Estimated by a model fitted to DFT

According to estimated r2SCAN+rVV10, P6_3/mmc PdTe(10-10) covered by P6_3/mmc AuSn(0001) has a W_sep of 1.2 J/m^2.
According to estimated r2SCAN+rVV10, P-3m1 Mg3Sb2(10-11) covered by R-3m PtTe(0001) (remark: this method failed a lab check: work of separation) has a W_sep of 0.5 J/m^2.
According to estimated r2SCAN+rVV10, I4/mmm Mn2Au(110) covered by P6_3/mmc Ti2AlC(0001) has a W_sep of 3.63 J/m^2.
At the estimated r2SCAN+rVV10 level, P21/c GeS2(001) on P63mc CdS(10-10) shows a W_sep of 0.22 J/m^2.
At the estimated r2SCAN+rVV10 level, Pmc2_1 ScAlN2(010) [wurtzite (10-10)] covered by R-3m PdCoO2(01-12) (remark: this method failed a lab check: work of separation) shows a W_sep of 1.68 J/m^2.
According to estimated r2SCAN+rVV10, Im-3m W(100) covered by P6/mmm TaB2(0001) has a W_sep of 5.81 J/m^2.
At the estimated r2SCAN+rVV10 level, P-3m1 CaMg2Sb2(0001) covered by Pmmn Cu3Sn(100) (remark: this method failed a lab check: work of separation) shows a W_sep of 0.95 J/m^2.
According to estimated r2SCAN+rVV10, R-3m Ba3Nb2O8(01-12) covered by Pm-3m BaSnO3(110) has a W_sep of 1.39 J/m^2.
According to estimated r2SCAN+rVV10, P4/nmm PrOBr(001) covered by Fm-3m NbN(100) (remark: this method failed a lab check: work of separation) has a W_sep of 0.42 J/m^2.
At the estimated r2SCAN+rVV10 level, P2_13 RuSi(100) covered by C2/m TiO(001) (remark: this method failed a lab check: work of separation) shows a W_sep of 2.77 J/m^2.
According to estimated r2SCAN+rVV10, Im-3m Ta(110) on P42/mnm SnO2(110) (remark: this method failed a lab check: work of separation) has a W_sep of 3.18 J/m^2.
At the estimated r2SCAN+rVV10 level, Fd-3m ZrW2(111) on P42/mnm RuO2(101) shows a W_sep of 5.5 J/m^2.
According to estimated r2SCAN+rVV10, Fm-3m K2Pt(110) covered by P6_3/mmc LiO(11-20) has a W_sep of 1.09 J/m^2.
At the estimated r2SCAN+rVV10 level, F-43m LiZnN(110) covered by Im-3m Cr(100) (remark: this method failed a lab check: work of separation) shows a W_sep of 2.41 J/m^2.
According to estimated r2SCAN+rVV10, R-3c LaAlO3(10-11) covered by Fm-3m YH2(110) (remark: this method failed a lab check: work of separation) has a W_sep of 1.46 J/m^2.
At the estimated r2SCAN+rVV10 level, Pm-3m TiTc(100) covered by Ibam V6Si5(110) shows a W_sep of 5.16 J/m^2.